Surrogate-model predictions

Formula; Method; Remark; W_sep [J/m2]
Fe(110)/PtCoO₂(011̄2) (delafossite type); ML-r²SCAN+rVV10; this method has passed no lab check, and failed one on pairs that react; 3.41